Approximate values: calculated results with some random noise added.

For β-Al0.25Ga1.75O3/β-Al1.5Ga0.5O3 on β-Al1.5Ga0.5O3(010), the barrier height for electrons going from β-Al0.25Ga1.75O3 to β-Al1.5Ga0.5O3 expected from approximate dielectric-dependent hybrid+SOC is about 1.4 eV.
Density functional theory with approximate HSE06+SOC puts the barrier height for electrons going from In0.25Al0.75As0.3125P0.6875 to GaAs for In0.25Al0.75As0.3125P0.6875/GaAs on GaAs(001) at about -0.20 eV.
The value we adopt for the approximate HSE06+SOC barrier height for electrons going from InAs to InAs0.375P0.625 of InAs/InAs0.375P0.625 on GaAs0.375Sb0.625(001) is about 0.59 eV.
With approximate dielectric-dependent hybrid+SOC, the barrier height for electrons going from β-Al0.5In0.25Ga1.25O3 to β-Al0.75Ga1.25O3 for β-Al0.5In0.25Ga1.25O3/β-(Al0.375Ga0.625)2O3, strained to β-Al0.5In0.25Ga1.25O3 (−201) is 0.12 eV.
Approximate HSE06+SOC puts the barrier height for electrons going from GaAs0.625Sb0.375 to AlAs0.75Sb0.25 for GaAsSb (37.5% Sb)/AlAsSb (25% Sb), strained to InP (001) at 0.2 eV.
Based on approximate HSE06+SOC, the barrier height for electrons going from GaSb to Al0.8125Ga0.1875Sb for GaSb/Al0.8125Ga0.1875Sb on GaSb(001) is estimated at about 0.3 eV.
Result for cadmium telluride/HgCdTe (50% Hg), strained to CdTe (001), approximate HSE06+SOC level, barrier height for electrons going from CdTe to Hg0.5Cd0.5Te: -0.7 eV.
Based on approximate HSE06+SOC, the barrier height for electrons going from In0.1875Al0.8125P to GaAs0.5P0.5 for In0.1875Al0.8125P/GaAs0.5P0.5 on AlP(001) is estimated at about 0.47 eV.
The approximate HSE06+SOC prediction for the barrier height for electrons going from In0.5Al0.125Ga0.375As0.8125P0.1875 to Hg0.1875Zn0.4375Cd0.375S0.4375Se0.375Te0.1875 of In0.5Al0.125Ga0.375As0.8125P0.1875/Hg0.1875Zn0.4375Cd0.375S0.4375Se0.375Te0.1875, strained to InP (110) (remark: this method failed a lab check: barrier for electrons) is about 0.32 eV.
The barrier height for electrons going from In0.625Ga0.375As0.4375P0.5625 to In0.5625Al0.4375As0.9375P0.0625 that approximate HSE06+SOC assigns to In0.625Ga0.375As0.4375P0.5625/In0.5625Al0.4375As0.9375P0.0625, strained to InP (001) is 0.34 eV.
Note on GaAsSb (6.25% Sb)/In0.375Al0.25Ga0.375As, strained to In0.125Al0.875As (001): barrier height for electrons going from GaAs0.9375Sb0.0625 to In0.375Al0.25Ga0.375As with approximate HSE06+SOC is 0.0 eV.
In approximate HSE06+SOC, the barrier height for electrons going from AlAs0.4375P0.5625 to Al0.0625Ga0.9375As0.6875P0.3125 associated with AlAsP (56.25% P)/Al0.0625Ga0.9375As0.6875P0.3125, strained to GaAs (001) is 0.4 eV.
Applied to Al0.25Ga0.75As0.625P0.375/AlGaAs (25% Al), strained to GaAs (001), approximate HSE06+SOC gives the barrier height for electrons going from Al0.25Ga0.75As0.625P0.375 to Al0.25Ga0.75As as -0.19 eV.
